Surrogate-model predictions for possibly hypothetical materials (not simulated directly).

Task: estimate the ML-HSE06 + spin-orbit coupling result for InGaAs (In content 93.75%)/AlGaAs (Al content 62.5%) on In₀.₅₆₂₅Al₀.₄₃₇₅As(001).
Answer: predicted first layer's gap 0.330 eV

Task: estimate the ML-HSE06 + spin-orbit coupling result for GaSb/In0.75Ga0.25P on InP(001).
Answer: predicted first layer's gap 0.65 eV

Q: What does ML-HSE06 + spin-orbit coupling give for Al₀.₃₇₅Ga₀.₆₂₅As₀.₃₇₅Sb₀.₆₂₅/Al₀.₂₅Ga₀.₇₅As₀.₈₁₂₅P₀.₁₈₇₅ on GaAs(001)?
A: The predicted first layer's gap is 0.94 eV.

Q: What does ML-HSE06 + spin-orbit coupling give for Cd₀.₅₆₂₅Mg₀.₄₃₇₅S₀.₅Se₀.₅/InP on In₀.₄₈₂Al₀.₅₁₈As(110)?
A: The predicted first layer's gap is 2.49 eV.

Task: estimate the ML-HSE06 + spin-orbit coupling result for AlN/InAlN (In content 18.75%) on GaN(10−10).
Answer: predicted first layer's gap 4.86 eV

Q: What does ML-HSE06 + spin-orbit coupling give for Hg₀.₅₆₂₅Zn₀.₃₇₅Mg₀.₀₆₂₅S₀.₆₂₅Se₀.₁₂₅Te₀.₂₅/In₀.₈₇₅Ga₀.₁₂₅As₀.₂₅P₀.₇₅ on InP(001)?
A: The predicted first layer's gap is 0.83 eV.

Q: What does ML-HSE06 + spin-orbit coupling give for InGaAs (In content 56.25%)/GaAsP (P content 43.75%) on InP(110)?
A: The predicted first layer's gap is 0.62 eV.

Q: What does ML-HSE06 + spin-orbit coupling give for Hg₀.₂₅Cd₀.₅₆₂₅Mg₀.₁₈₇₅Te/InAlSb (In content 12.5%) on CdTe(001)?
A: The predicted first layer's gap is 1.07 eV.